Within ML-PBEsol, the (10-10) face of CrBe3 (P63/mmc, #194) is found to have a work function of 4.90 eV.